# Estimates from a network trained on simulations for possibly hypothetical materials (not simulated directly)

We ran ML-r2SCAN with HSE06's shift on aluminum hafnium zirconium oxynitride glass (Al0.56Hf0.22Zr0.22O0.207N1.009) (remark: a learned potential made the glass; this method failed a lab check) and found that its predicted Tauc gap is 3.24 eV.
When silicon sodium barium oxynitride glass (Si0.84Na0.12Ba0.04O0.781N0.666) is calculated with ML-r2SCAN with HSE06's shift (remark: a learned potential made the glass; this method failed a lab check), the predicted Tauc gap is 5.07 eV.
We ran ML-r2SCAN with HSE06's shift on Y0.65As0.31Ge0.04 glass (remark: a learned potential made the glass; this method failed a lab check) and found that its predicted Tauc gap is 2.42 eV.
We ran ML-r2SCAN with HSE06's shift on hafnium lanthanum oxynitride glass (Hf0.78La0.22O1.172N0.479) (remark: a learned potential made the glass; this method failed a lab check) and found that its predicted Tauc gap is 3.64 eV.
When hafnium boron oxynitride glass (Hf0.64B0.36O0.91N0.607) is calculated with ML-r2SCAN with HSE06's shift (remark: a learned potential made the glass; this method failed a lab check), the predicted Tauc gap is 3.76 eV.
We ran ML-r2SCAN with HSE06's shift on amorphous Ag78Y22 oxide (remark: a learned potential made the glass; this method failed a lab check) and found that its predicted Tauc gap is 2.12 eV.
When aluminum hafnium silicon tantalum oxynitride glass (Al0.4Hf0.35Si0.18Ta0.07O1.357N0.318) is calculated with ML-r2SCAN with HSE06's shift (remark: a learned potential made the glass; this method failed a lab check), the predicted Tauc gap is 4.37 eV.
When Si0.67P0.17Zn0.16Ox glass is calculated with ML-r2SCAN with HSE06's shift (remark: a learned potential made the glass; this method failed a lab check), the predicted Tauc gap is 5.77 eV.
We ran ML-r2SCAN with HSE06's shift on Te0.66Nb0.14As0.11Sb0.09 glass (remark: a learned potential made the glass; this method failed a lab check) and found that its predicted Tauc gap is 0.77 eV.
When hafnium silicon zirconium aluminum oxynitride glass (Hf0.33Si0.25Zr0.23Al0.19O0.874N0.687) is calculated with ML-r2SCAN with HSE06's shift (remark: a learned potential made the glass; this method failed a lab check), the predicted Tauc gap is 3.63 eV.
We ran ML-r2SCAN with HSE06's shift on B0.79Si0.21Ox glass (remark: a learned potential made the glass; this method failed a lab check) and found that its predicted Tauc gap is 8.06 eV.
When Se0.64Te0.2Ta0.16 glass is calculated with ML-r2SCAN with HSE06's shift (remark: a learned potential made the glass; this method failed a lab check), the predicted Tauc gap is 1.20 eV.